formula, space group, functional, volume-specific absorption cross-section σ_abs/V of a small sphere in H₂O (400–700 nm) [μm²/μm³]
La3Sc2Zn3, Immm, ML-r²SCAN, 18.7
Sr2Au3Zn4Sn, P-4m2, ML-r²SCAN, 21.1
YPdGa5, P4/mmm, ML-r²SCAN, 12.0
Y2ReNi2, Pnma, ML-r²SCAN, 13.7
Hf3SiN, Cmcm, ML-r²SCAN, 15.9
Mn2CoSnPt11, P-6m2, ML-r²SCAN, 12.5
TiCo3Al2, P312, ML-r²SCAN, 9.9
TmNi12B6, R-3m, ML-r²SCAN, 20.0
Ca2La3Sc3Ti12In8Ni8, P4/nmm, ML-r²SCAN, 14.8
Ce2PdAuGa4, I-4m2, ML-r²SCAN, 18.5
Ce8Bi4SbS3, R-3m, ML-r2SCAN+rVV10, 13.5
BaBi2Ge2, P2_1/m, ML-r²SCAN, 11.2
Au4Pt, I4/m, ML-r²SCAN, 22.1
Mg4CuAu3, R-3m, ML-r²SCAN, 8.82
Ca3NiAl3, C2/m, ML-r²SCAN, 28.1
SrLa3Se4, Cmmm, ML-r2SCAN+rVV10, 20.1
OMg3Sn2, C2/m, ML-r²SCAN, 11.7
SrAuGa, Cmce, ML-r²SCAN, 23.6
LaMg3In2, C2/m, ML-r²SCAN, 13.0
CaVRh2, P4/mmm, ML-r²SCAN, 11.9
Ca2Mg4Si3Sb, P-4m2, ML-r²SCAN, 9.2
Si5Ge2As, I4/mcm, ML-r²SCAN, 6.75
LaYCu4Sn4, P4mm, ML-r²SCAN, 14.7
CuPtSe4, P2/c, ML-r²SCAN, 14.4
Y12Zr4Mn3Pt9, P-43m, ML-r²SCAN, 18.9
CuSb2PbO6, P-6m2, ML-r2SCAN+rVV10, 3.64
Hf2CuGa, Cmmm, ML-r²SCAN, 17.1
MgTi10Ga2C6, P4_2nm, ML-r²SCAN, 14.1
Zr4Ir7Sb6, Im-3m, ML-r²SCAN, 7.62
AgInSi11, Fmm2, ML-r²SCAN, 6.27
Cu6Al5, C2/c, ML-r²SCAN, 9.7
SrMgRh, P-62m, ML-r²SCAN, 20.7